CaIrO₅ in Cc, #9
functional: ML-r2SCAN
saturation magnetization: 0.009 T